Values estimated by a neural network for real and hypothetical materials (not first-principles results):

a-Hf0.54Mg0.4La0.06O1.57 by ML-r²SCAN+rVV10 (remark: a learned potential made the glass) -> mass per unit volume 7.34 g/cm3
AlAsP (P fraction 0.0625)/InAlP (In fraction 0.1875) heterostructure, coherently strained to (110)-oriented GaAs by ML-HSE06 with spin–orbit coupling (remark: this method failed a lab check) -> conduction-band edge of In0.1875Al0.8125P above that of AlAs0.9375P0.0625 -0.13 eV
mercury telluride (Hg2Te) [P21, monoclinic] by ML-r²SCAN+rVV10 -> predicted Eg 0.13 eV
iridium chromium sulfide (Ir2CrS6) [P42/mnm, tetragonal] by ML-r²SCAN+U -> modulus of rigidity 62 GPa
lead scandium oxide (PbScO) [P4/nmm, tetragonal] by ML-HSE -> predicted Eg 0.00 eV
a-Ga0.27Si0.11Se0.47S0.15 by ML-HSE (remark: a learned potential made the glass) -> predicted Eg (without band tails) 2.71 eV
Tm2Os [Pnma], (100) surface by ML-r²SCAN -> work function φ 2.89 eV
a-Ge0.19Sb0.42Se0.39 by ML-r²SCAN+rVV10 (remark: a learned potential made the glass) -> mass per unit volume 5.35 g/cm3